Machine-learning estimates, not calculations

At the estimated r2SCAN+rVV10 level, Fm-3m Al(111)/Fm-3m CsF(110) (remark: this method failed a lab check: work of separation) shows a work of separation of 0.64 J/m^2.